Estimated by a model fitted to DFT

polar orthorhombic HfO2 in Pca2_1, #29, Ta–Cr complex (Ta_Hf–Cr_i); ML-predicted HSE; complex binding energy for neutral defects (positive if bound): 0.69 eV
4H-SiC in P63mc, Cl on C's site next to Sr on C's site; surrogate HSE; complex binding energy for p-type limit, EF = Ev (positive if bound): -1.78 eV
AlN in P63mc, Cr migration by the interstitial mechanism, wurtzite, charge +1; ML-HSE; migration barrier: 2.15 eV
baddeleyite (ZrO2), Mo–W complex (Mo_Zr–W_Zr); ML-estimated HSE; complex binding energy for neutral defects (positive if bound): 0.13 eV